| crystal | space group | system | method | remark | result |
|---|---|---|---|---|---|
| V2FeNiB4Rh2 | Immm | B migration by the vacancy mechanism, path: the easiest | ML-r²SCAN on a learned potential's paths | - | migration barrier Em 1.6 eV |
| Zn0.375Cd0.625Se/In0.3125Al0.1875Ga0.5As0.4375P0.5625 on InP(001) | - | - | ML-HSE06+SOC | this method failed a lab check | valence band offset (Zn0.375Cd0.625Se relative to In0.3125Al0.1875Ga0.5As0.4375P0.5625) -0.6 eV |
| glassy S-As-Si-Ge (29 at.% As, 20 at.% Si and 16 at.% Ge, balance S) | - | - | ML-DFT-HSE06 | a learned potential made the glass | estimated Eg excluding tail states 2.1 eV |
| Mg4CdSn4Se13 | No. 115 | - | ML-r²SCAN+rVV10 | - | K0 42 GPa |
| Bi3FeO6 | No. 36 | (110) surface | ML-r²SCAN+U | - | ionization potential 5.4 eV |
| CsYCdSe3 | No. 63 | - | ML-DFT-r2SCAN | - | effective mass (holes) 0.8 m₀ |
| P3N4 | No. 147 | - | ML-DFT-r2SCAN | - | E_form -0.4 eV atom⁻¹ |
| La3In on 6H-SiC(000-1) | - | - | ML-r²SCAN with HSE06 band edges | this method failed a lab check | electron Schottky barrier 1.9 eV |
| BaS(100) grown on RbCaF3(110), coincidence cell 3 | - | - | ML-r²SCAN+rVV10 with HSE06 band edges | - | valence band offset (BaS relative to RbCaF3) 4.4 eV |
| Co3Nb on amorphous SiO2 | - | - | ML-DFT-r2SCAN | a learned potential made the glass; this method failed a lab check | EWF 4.1 eV |
| Hf4MoO10 | No. 2 | - | ML-DFT-r2SCAN | - | K0 227 GPa |
| Pt2WO5 | No. 12 | - | ML-DFT-r2SCAN | - | high-frequency dielectric constant 5.9 |